These calculated values have been blurred a little, so none is exact

According to approximate HSE06, a C_Al-Zr_Al pair in α-Al2O3 (space group No. 167) (remark: C_Al–Zr_Al(0) has rearranged away from the named sites) has a transition level ε(+2/0) measured down from the CBM of 4.08 eV. According to approximate HSE06, diffusion of interstitial H in SnO2 (space group No. 136) (rutile, singly positive) has a barrier to migration in the [0 0 1] direction of 0.61 eV. According to approximate HSE06, Pd migration by the interstitial mechanism in HfO2 (space group Pca21) (polar orthorhombic, charge 0) has a barrier to migration in the [0 0 1] direction of 1.23 eV. According to approximate HSE06, a N_O-Y_Zr pair in ordered Hf0.5Zr0.5O2 (space group No. 7) (compositionally ordered alloy) (remark: the host may rearrange around N_O–Y_Zr(+4); N_O–Y_Zr(+4) may not be converged; the host may rearrange around N_O(+5); N_O(+5) may not be converged) has a pair binding energy for N_O^{+5} + Y_Zr^{-1} -> (N_O–Y_Zr)^{+4} (> 0 is attractive) of 0.48 eV. According to approximate HSE06, a Sb_Si-Se_Si pair in Si has a pair binding energy for Sb_Si^{+1} + Se_Si^{0} -> (Sb_Si–Se_Si)^{+1} (> 0 is attractive) of 0.54 eV. According to approximate HSE06, a Be_In-N_P pair in InP has a transition level ε(+2/−1) measured from the VBM of 0.59 eV. At the approximate HSE06 level, a Hf_In-V_In pair in cubic In2O3 shows a pair binding energy for Hf_In^{+1} + V_In^{-3} -> (Hf_In–V_In)^{-2} (> 0 is attractive) of 1.28 eV. At the approximate r2SCAN level, diffusion of interstitial O in TaN (space group No. 187) (WC-type) (remark: In r2SCAN a form with the displaced host atom further from the guest, or the host further rearranged, lies up to 2.0 eV below the lowest compact form) shows a barrier to migration in the [0 0 1] direction of 4.16 eV. According to approximate HSE06, F on S's site next to O on S's site in 2H-MoS2 (space group P63/mmc) has a pair binding energy for Fermi energy at mid-gap (> 0 is attractive) of 0.22 eV. According to approximate HSE06, an Al_Si-La_Hf pair in hafnon (HfSiO4) (remark: Al_Si–La_Hf can rearrange into a lower defect) has a transition level ε(+1/0) measured from the VBM of -0.09 eV. According to approximate HSE06, In on Ge's site next to a vacancy of Ge in diamond-cubic Ge (space group Fd-3m) has a transition level ε(0/−1) measured from the VBM of 0.29 eV. According to approximate HSE06, a F_N-P_N pair in GaN has a pair binding energy for F_N^{+2} + P_N^{0} -> (F_N–P_N)^{+2} (> 0 is attractive) of 0.18 eV. According to approximate HSE06, a C_As-O_As pair in AlAs has a pair binding energy for neutral defects (> 0 is attractive) of 2.14 eV. According to approximate HSE06, F on O's site next to interstitial H in cubic Sc2O3 (space group Ia-3) has a pair binding energy for F_O^{+1} + H_i^{-1} -> (F_O–H_i)^{0} (> 0 is attractive) of 0.78 eV. According to approximate HSE06, a F_O-V_Al pair in rhombohedral perovskite LaAlO3 has a pair binding energy for F_O^{+1} + V_Al^{-3} -> (F_O–V_Al)^{-2} (> 0 is attractive) of 1.33 eV. At the approximate HSE06 level, Na on Cd's site next to a vacancy of Te in zinc-blende CdTe (space group F-43m) shows a pair binding energy for Na_Cd^{-1} + V_Te^{+2} -> (Na_Cd–V_Te)^{+1} (> 0 is attractive) of 0.63 eV. At the approximate HSE06 level, a Ge_Ga-S_O pair in beta-Ga2O3 shows a pair binding energy for Ge_Ga^{+1} + S_O^{0} -> (Ge_Ga–S_O)^{+1} (> 0 is attractive) of -0.24 eV. According to approximate HSE06, an O_C-Si_C pair in 4H-SiC (space group No. 186) has a pair binding energy for neutral defects (> 0 is attractive) of 1.96 eV. According to approximate HSE06, a Ge_Al-O_N pair in AlN has a pair binding energy for Ge_Al^{+1} + O_N^{+1} -> (Ge_Al–O_N)^{+2} (> 0 is attractive) of -0.94 eV. According to approximate HSE06, a La_Ca-La_Ca pair in cubic CaF2 has a pair binding energy for La_Ca^{0} + La_Ca^{+1} -> (La_Ca–La_Ca)^{+1} (> 0 is attractive) of 0.57 eV. At the approximate HSE06 level, N on B's site next to N on B's site in h-BN (space group P63/mmc) (remark: the host may rearrange around N_B–N_B(-1); the host may rearrange around N_B(-1)) shows a pair binding energy for Fermi energy at the conduction band edge (> 0 is attractive) of 0.75 eV. At the approximate r2SCAN level, F migration by the interstitial mechanism in Rh (space group Fm-3m) (fcc) shows a barrier to long-range migration in three dimensions of 1.04 eV. According to approximate r2SCAN, He migration by the interstitial mechanism in ZnSe (space group F-43m) (zinc-blende, charge 0) has a barrier to long-range migration in three dimensions of 0.75 eV. At the approximate r2SCAN level, diffusion of interstitial Sn in LiTaO3 (space group No. 161) (rhombohedral, doubly positive) shows a barrier to long-range migration in three dimensions of 4.37 eV.